Values estimated by a neural network.

## zinc hexafluorostannate (01-12) on top of barium stannate (110)
ML-r2SCAN+rVV10 results
remark: this method failed a lab check
work of separation: 1.58 J/m²

## cobalt(II,III) oxide (100) on top of magnesium selenide (100)
ML-r2SCAN+rVV10 results
remark: this method failed a lab check
work of separation: 1.64 J/m²

## SrNb4O6(001) on top of NaMgAs(001)
ML-r2SCAN+rVV10 results
remark: this method failed a lab check
work of separation: 0.90 J/m²

## ScNi2(100) on top of Bi2TeO5(100)
ML-r2SCAN+rVV10 results
remark: this method failed a lab check
work of separation: 3.76 J/m²

## strontium chloride (111) on top of gallium fluoride (0001)
ML-r2SCAN+rVV10 results
remark: this method failed a lab check
work of separation: 0.93 J/m²

## indium antimonide (100) on top of potassium selenide (110), lattice match 2
ML-r2SCAN+rVV10 results
remark: this method failed a lab check
work of separation: 0.52 J/m²

## tetragonal yttrium disilicide (001) on top of barium aluminate (0001)
ML-r2SCAN+rVV10 results
remark: this method failed a lab check
work of separation: 1.28 J/m²

## Pmmn TaNi3(010) on P42/mnm NiCl2(101)
ML-r2SCAN+rVV10 results
remark: this method failed a lab check
work of separation: 1.84 J/m²

## SrPd5(0001) on top of manganese sulfide (100)
ML-r2SCAN+rVV10 results
remark: this method failed a lab check
work of separation: 1.81 J/m²

## F-43m CdS(110) on Fd-3m C(100)
ML-r2SCAN+rVV10 results
remark: this method failed a lab check
work of separation: 1.65 J/m²

## praseodymium oxyselenide (01-11) on top of tetragonal barium titanate (110)
ML-r2SCAN+rVV10 results
remark: this method failed a lab check
work of separation: 1.04 J/m²

## AlInN2(010) [wurtzite (10-10)] on top of BaMoO3(111)
ML-r2SCAN+rVV10 results
remark: this method failed a lab check
work of separation: 2.78 J/m²

## Pd13Te3(100) on top of hexagonal gallium nitride (10-10)
ML-r2SCAN+rVV10 results
remark: this method failed a lab check
work of separation: 2.14 J/m²

## R3m Ga3PO7(11-20) on P63/mmc SrAgP(10-12)
ML-r2SCAN+rVV10 results
remark: this method failed a lab check
work of separation: 2.09 J/m²

## sodium sulfide (110) on top of zinc fluoride (100)
ML-r2SCAN+rVV10 results
remark: this method failed a lab check
work of separation: 0.96 J/m²

## aluminum(110) on top of NaInSe2(10-14)
ML-r2SCAN+rVV10 results
remark: this method failed a lab check
work of separation: 0.75 J/m²